Estimated by a model fitted to DFT

[surrogate r2SCAN+rVV10] TiSe₂(0001) (P3̄m1)/TaNi₂(110) (I4/mmm) interface: work of separation = 1.74 J/m²
[surrogate r2SCAN+rVV10] film of TiAl(101) on Li₂O(111) (remark: this method failed a lab check: a work of adhesion's change between two substrates): work of separation = 0.81 J/m²
[surrogate r2SCAN+rVV10] P-6m2 WC(10-10) on P-62m TaN(10-11): work of separation = 3.71 J/m²
[surrogate r2SCAN+rVV10] NdCd(100) (Pm3̄m)/TiAlN₂(110) (P4/mmm) [rock salt (100)] interface: work of separation = 1.57 J/m²
[surrogate r2SCAN+rVV10] F-43m ZnTe(110) on R-3m KPrS2(10-14): work of separation = 0.4 J/m²
[surrogate r2SCAN+rVV10] R-3c AlF3(0001) on P3121 GaAsO4(0001): work of separation = 1.72 J/m²
[surrogate r2SCAN+rVV10] Fm-3m HoTe(100) on Pm-3m RbAu(100) (remark: this method failed a lab check: work of separation): work of separation = 0.74 J/m²
[surrogate r2SCAN+rVV10] NbN(100) (Fm3̄m)/GdScO₃(100) (Pnma) interface (remark: this method failed a lab check: work of separation): work of separation = 2.2 J/m²
[surrogate r2SCAN+rVV10] Ag(110) (Fm3̄m)/ZnSnSb₂(110) (I4̄2d) interface (remark: this method failed a lab check: work of separation): work of separation = 1.27 J/m²
[surrogate r2SCAN+rVV10] ScTaO₄(010) (P2/c)/ZnO(101̄0) (P6₃mc) interface: work of separation = 1.88 J/m²
[surrogate r2SCAN+rVV10] NiSi₂(110) (Fm3̄m)/Mo₃Al₂C(110) (P4₁32) interface: work of separation = 3.08 J/m²
[surrogate r2SCAN+rVV10] HfH₂(112) (I4/mmm)/Cu(100) (Fm3̄m) interface: work of separation = 2.3 J/m²
[surrogate r2SCAN+rVV10] Nb₃Sn(110) (Pm3̄n)/HfSi(110) (Pnma) interface: work of separation = 4.51 J/m²
[surrogate r2SCAN+rVV10] Ta₂C(0001) (P3̄m1)/NbSe₂(0001) (P6₃/mmc) interface: work of separation = 2.69 J/m²
[surrogate r2SCAN+rVV10] ZrSi₂(021) (Cmcm)/Ir₃Si(110) (I4/mcm) interface: work of separation = 5.3 J/m²
[surrogate r2SCAN+rVV10] In(110) (I4/mmm)/ThNiSn(110) (F4̄3m) interface (remark: this method failed a lab check: work of separation): work of separation = 1.71 J/m²
[surrogate r2SCAN+rVV10] film of K(110) on Ti-terminated CaTiO₃(010) (remark: this method failed a lab check: a work of adhesion's change between two substrates): work of separation = 0.99 J/m²
[surrogate r2SCAN+rVV10] Sm₂O₂Se(011̄1) (P3̄m1)/La₂O₂Se(011̄1) (P3̄m1) interface: work of separation = 1.31 J/m²
[surrogate r2SCAN+rVV10] PbS(100) (Fm3̄m)/LaYO₃(001) (Pnma) interface: work of separation = 0.93 J/m²
[surrogate r2SCAN+rVV10] Pd₇Se₄(110) (P2₁2₁2)/Nb₂AlC(0001) (P6₃/mmc) interface: work of separation = 4.22 J/m²
[surrogate r2SCAN+rVV10] TaB₂(101̄2) (P6/mmm)/Ag₂O(100) (Pn3̄m) interface (remark: this method failed a lab check: work of separation): work of separation = 3.99 J/m²
[surrogate r2SCAN+rVV10] ZrW₂(110) (Fd3̄m)/GdGaO₃(001) (Pnma) interface (remark: this method failed a lab check: work of separation): work of separation = 3.18 J/m²
[surrogate r2SCAN+rVV10] film of Ba(110) on Ti₅Si₃(101̄0) (remark: this method has passed no lab check, and failed one on pairs that react): work of separation = 1.85 J/m²
[surrogate r2SCAN+rVV10] AlInP₂(112) (P4̄m2) [zincblende (110)]/Mg₂Si(110) (Fm3̄m) interface: work of separation = 1.11 J/m²
[surrogate r2SCAN+rVV10] Pm-3m Cu3Au(110) on C2/m Hf2Te(100): work of separation = 2.23 J/m²
[surrogate r2SCAN+rVV10] Ni₃Sn₄(100) (C2/m)/SrSn(111) (Cmcm) interface: work of separation = 1.94 J/m²
[surrogate r2SCAN+rVV10] film of RuAl(110) on OsB₂(210) (remark: this method has passed no lab check, and failed one on pairs that react): work of separation = 3.79 J/m²
[surrogate r2SCAN+rVV10] YPt₂(111) (Fd3̄m)/InPS₄(100) (I4̄) interface (remark: this method failed a lab check: work of separation): work of separation = 2.61 J/m²
[surrogate r2SCAN+rVV10] Cr(100) (Im3̄m)/LuRh₂(100) (Fd3̄m) interface: work of separation = 4.05 J/m²
[surrogate r2SCAN+rVV10] MoO₂(100) (P4₂/mnm)/FeCo(110) (Pm3̄m) interface: work of separation = 2.24 J/m²
[surrogate r2SCAN+rVV10] TiIr₃(111) (Pm3̄m)/YScO₃(110) (Pnma) interface (remark: this method failed a lab check: work of separation): work of separation = 2.04 J/m²
[surrogate r2SCAN+rVV10] La₂O₂Se(0001) (P3̄m1)/CdBr₂(0001) (P6₃mc) [4H polytype] interface: work of separation = 0.37 J/m²